Compound & Symmetry & Method & Result \\
\hline
monoclinic potassium platinum oxide (K₄PtO₃) & Cc & ML-r2SCAN+U & effective mass of electrons 13 m0 \\
a-Ga₇₄Si₁₁Sb₁₅ (at.%) & - & an ML model of a learned potential & mass density (ρ) 4.9 g/cc \\